Rough figures, taken from calculations and perturbed at random.

When carbon diffusing interstitially in Co (P6<sub>3</sub>/mmc, #194, hcp) is treated with approximate r2SCAN, the upper bound on the migration barrier (in all three dimensions) is 1.38 eV.
Approximate r2SCAN energy relative to the main interface site (in place of Ge, in the first atomic layer of Ge) for Sn in place of Ge or Si at the interface of Ge on Si(110) (1.59×10¹⁴ per cm²): 0.1 eV.
The short answer is that the approximate HSE06 migration barrier (along [0 0 1]) for potassium diffusing interstitially in SnO<sub>2</sub> (P4<sub>2</sub>/mnm, #136, rutile, singly positive) is 0.02 eV.
The approximate r2SCAN number for the segregation energy (from the interior of AlAs) of Ge substituting for Al or Ga at the AlAs/GaAs(001) interface (0.78·10¹⁴ at./cm²) is about -0.07 eV.
At the approximate r2SCAN level, the segregation energy (from the interior of Si) for Al in place of Ge or Si at the interface of Si0.75Ge0.25 on Si(001) (1.69×10¹⁴ per cm²) (remark: the alloy is an ordered stand-in) is about -0.18 eV.
In the approximate HSE06 description of Te in place of Ge or Si at the interface of Si0.5Ge0.5 on Si(001) (1.69×10¹⁴ per cm²) (remark: the alloy is an ordered stand-in), the energy relative to the main interface site (in place of Si, in the third atomic layer of Si) is about 0.0 eV.
When the complex formed by a gallium monovacancy and a tellurium dopant on an arsenic site (VGa–TeAs) in CuAu-type InGaAs<sub>2</sub> (compositionally ordered alloy) is treated with approximate r2SCAN, the lowest energy found relative to the nearest pair (charge -2, 4.84 Å apart) is about 0.79 eV.
Checked the approximate HSE06 binding energy (positive if they attract) (Fermi level at the host's own trapped hole's level) for Si on Sc's site next to a vacancy of O in cubic Sc2O3 (Ia-3) and got 0.78 eV.
Applied to the complex formed by a nitrogen dopant on an oxygen site and a magnesium dopant on an aluminum site (NO–MgAl) in theta-Al<sub>2</sub>O<sub>3</sub>, approximate HSE06 gives the binding energy (positive if they attract) (between neutral defects) as about 1.39 eV.
[approximate r2SCAN+rVV10 with HSE06 band edges] The conduction offset (film less substrate) for a film of monoclinic Y<sub>2</sub>SiO<sub>5</sub>(11-1) on tetragonal BaTe<sub>3</sub>(101) is about 2.85 eV.
At the approximate r2SCAN level, the metastable transition level above valence band (-4/-5) for Ga on Hf's site next to Mg on Hf's site in HfZrO4 (Pc, an ordered alloy) (remark: some electrons of Ga_Hf–Mg_Hf(-5) may be the host's own; Ga_Hf–Mg_Hf(-5) may not be converged; the host may rearrange around Ga_Hf–Mg_Hf(-5)) is about 4.86 eV.
With exchange and correlation described by approximate HSE06, the binding energy (positive if they attract) (C_O(0) + Y_Hf(-1) → C_O–Y_Hf(-1)) for C on O's site next to Y on Hf's site in HfO2 (Pca21) is 0.3 eV.
At the approximate r2SCAN+rVV10 with HSE06 band edges level, the hole barrier for P4/mmm MnIr(112) on P2/c InTaO4(110) (remark: this method failed a lab check: a barrier's change between two metals on one substrate) is about 3.9 eV.
The approximate r2SCAN result for the segregation energy (from the interior of In0.5Ga0.5As) of O substituting for As or P at the In<sub>0.5</sub>Ga<sub>0.5</sub>As/InP(001) interface (1.43·10¹⁴ at./cm²) is -0.3 eV.
Using approximate r2SCAN with HSE06 band edges, we find that the electron barrier for the 6H-SiC(0001)/LaZn<sub>5</sub> interface (remark: this method failed its lab check) is about 0.8 eV.
